Within ML-r2SCAN+rVV10 with HSE06 band edges, Fm-3m CaO(100) on P63/mmc BN(0001) is found to have a valence-band edge of CaO above that of BN of 1.6 eV.
Within ML-HSE06 on a learned potential's paths, vacancy-mediated Al self-diffusion in AlInZnO$_4$ [R3m] (ion charge: 2, path: the easiest) is found to have a migration barrier of 2.1 eV.
Within ML-r²SCAN, Ni$_2$WB$_2$ [Pmmn] is found to have a K$_0$ of 304 GPa.
Co2AlAg [Fm-3m] was studied in ML-GGA-PBEsol, where its intrinsic resistivity at 300 K equals 9 μΩ·cm.
Sn$_2$OF$_5$ [C2/m] was studied in ML-r²SCAN, where its effective hole mass equals 2.4 m_0.
Within ML-r²SCAN, Ti$_3$SiB$_5$ [Cmcm] is found to have an intrinsic resistivity at 300 K of 15 μΩ·cm.
Within ML-r2SCAN with HSE06 band edges, V on Mg's site in Mg2V2O7 [P-1] (remark: further charges may be stable) is found to have a (1+/0) CTL above the VBM of 3.3 eV.
Within ML-r²SCAN, the (10$\bar{1}$0) surface of B$_2$O$_2$S [P$\bar{3}$m1] (from the bulk band edges) is found to have an IP of 7.1 eV.
The (001) surface of SnIn$_2$HgP$_4$ [I$\bar{4}$2m] was studied in an ML model of the study of adsorption in HSE06 (starting from r2SCAN+rVV10's structures), where its CO adsorption energy (HSE06) equals -0.2 eV.
Within ML-HSE, Zn8MoWS2N8 [Cc] is found to have a predicted band-gap energy of 2.7 eV.
Within ML-r2SCAN+rVV10, Ir$_3$SnFe$_4$AuBi$_4$Te$_3$Se$_8$ [R3] (temperature: 300) is found to have a κ$_L$ (avg., isotopically pure, 300 K, r2SCAN-BTE) of 1.9 W/mK.
Within ML-r²SCAN, amorphous tellurium niobium oxide (Te$_{0.62}$Nb$_{0.38}$O$_{2.19}$) (remark: a learned potential made the glass) is found to have a static dielectric constant ε$_0$ of 26.
Within ML-r2SCAN+U, Mo$_2$Sn$_4$TlCsF$_{16}$ [P$\bar{1}$] is found to have an effective hole mass of 7 m_0.
a-Zr-N-H (11 at.% N and 7 at.% H, balance Zr, density 2.251 g/cm³) was studied in ML-r2SCAN+rVV10 (remark: a learned potential made the glass), where its E-modulus equals 91 GPa.
Vacancy-mediated O self-diffusion in C$_6$O$_3$N$_6$ [P6$_3$/m] (ion charge: -2, path: the easiest) was studied in ML-r2SCAN+U on a learned potential's paths, where its migration barrier equals 1.0 eV.
MgIn10Se10S6 [R-3m] was studied in ML-r2SCAN+rVV10, where its shear modulus G equals 23 GPa.
Interstitial O in SrGa2SiO6 [P21/c] (in the growth that favours it most) was studied in ML-r2SCAN with HSE06 band edges (remark: further charges may be stable), where its defect formation energy at mid-gap equals 2.7 eV.
LiNa$_2$Cl$_3$ [P$\bar{3}$m1] was studied in ML-r²SCAN, where its predicted band-gap energy equals 6.3 eV.
half-Heusler BeLiAs was studied in ML-r2SCANh, where its static relative permittivity equals 12.
Within ML-r²SCAN, CoGa3 on BP(110) is found to have an interface energy E$_{int}$ of 1.6 J/m2.
The (11-20) surface of Be3WMo2N6 [P63cm] (from the bulk band edges) was studied in ML-HSE, where its IP equals 4.4 eV.
Within ML-r²SCAN, a-SiO$_2$/(Mg,Pa)O$_x$/a-HfO$_2$ (Mg:Pa = 75:25 in the interlayer) (remark: a learned potential made the glass; this method failed a lab check; the HfO2 is largely crystalline) is found to have a ΔV$_{th}$ of -0.27 V.
CdBe$_4$Te$_3$S$_2$ [Fdd2] (temperature: 300) was studied in ML-r²SCAN, where its κ$_L$ (avg., isotopically pure, 300 K, r2SCAN-BTE) equals 9 W/mK.
Within ML-r2SCAN+rVV10, a CuAu(101) coating on β-silicon nitride-type Si$_3$N$_4$(10$\bar{1}$0) (remark: this method failed a lab check) is found to have a work of separation of 1.7 J/m2.